Values estimated by a neural network for possibly hypothetical materials (not simulated directly)

crystal, theory, work of separation without relaxation [J/m2]
monolayer SnO on Al(111), ML-r2SCAN+rVV10, 0.46
monolayer SnS on NiSi2(111), ML-r2SCAN+rVV10, 0.92
Ca2N/1L-WSi2N4, ML-r2SCAN+rVV10, 0.77
monolayer SnSe2 on Pt(110), ML-r2SCAN+rVV10, 2.59
Tl(0001)/1L-GaTe, ML-r2SCAN+rVV10, 0.37
Sb(01-12)/1L-WS2, ML-r2SCAN+rVV10, 0.35
RhTe2/1L-PtSe2, ML-r2SCAN+rVV10, 0.38
Mo(111)/1L-antimonene, ML-r2SCAN+rVV10, 4.08
ZrSiTe/1L-MoSSe (S side down), ML-r2SCAN+rVV10, 0.29
Sn(101)/1L-PtS2, ML-r2SCAN+rVV10, 0.48
monolayer HfSe2 on Ru(0001), ML-r2SCAN+rVV10, 1.37
monolayer phosphorene on graphite, ML-r2SCAN+rVV10, 0.34